Estimates, from a fitted model

For each compound: ML-estimated thermal conductivity [W/(m K)]; ML-estimated heat of formation [eV atom⁻¹]; ML-estimated Debye characteristic temperature [kelvins]; ML-estimated shear modulus G [GPa]; ML-estimated bulk modulus [gigapascals]
Sc0.95Zr0.05NiSb = 6.5, -1.0, 396, 63, 108
RbHg2S2 = 0.52, -0.58, 135, 11.3, 23.4
CaF9FeKTb = 1.80, -3.6, 347, 27.3, 58
Se0.96Ti0.04 = 1.03, -0.11, 156, 9.2, 15.4
Ca3GaSb3 = 1.48, -0.9, 246, 23.9, 41.3
LaTi2AgO6 (R-3c) = 1.65, -3.0, 465, 79, 156
TiSO4 = 2.59, -2.2, 402, 29.5, 34.5
CuLa2WO7 = 2.26, -2.8, 361, 58, 124